{"formula": "Na3Li3AuF7", "sg": "P-1, no. 2", "xc": "ML-HSE06", "estimated energy band gap [eV]": 4.09}
{"formula": "NaCoF4", "sg": "I4/mcm, no. 140", "xc": "ML-HSE06", "estimated energy band gap [eV]": 4.19}